Machine-learning estimates, not calculations

* α-aluminum oxide (space group #167), Ta–C defect pair (Ta_Al–C_O): ML-predicted HSE06 hybrid DFT (remark: shallow levels aren't counted) transition level above valence band (+1/0) 3.89 eV